Approximate values from a learned model for real and hypothetical materials (not calculations).

Calculations on Rb2LiAsO4 (Cmc21) with ML-r2SCAN yield a Poisson's coefficient ν of 0.32.